Al (Fm3̄m), dilute limit of Ge doping / ML-DFT-r2SCAN / heat of solution from its element: 0.68 eV
Ag₂BeSiSe₄ (I4̄2m) / ML-DFT-r2SCAN / estimated band gap: 1.15 eV
MgGe₂O₅ (Pbam), neutral vacant Ge site, Ge-rich / ML-DFT-r2SCAN / defect formation energy: 9.76 eV
ZnGe₃ (Cmmm), (010) face / ML-DFT-r2SCAN / work function: 4.59 eV